A fitted model's guesses for materials that may not exist (not first-principles results):

Q: What does ML-DFT-r2SCAN give for a neutral missing Ta atom (VTa) in hafnium tantalum carbide (HfTa5C4) [#12] (Ta-rich chemical potentials)?
A: The defect formation enthalpy ΔHf is 4.60 eV.

Q: What does ML-DFT-r2SCAN give for a neutral missing Ta atom (VTa) in intermetallic TaPd2 [#71] (Ta-rich chemical potentials)?
A: The defect formation enthalpy ΔHf is 2.86 eV.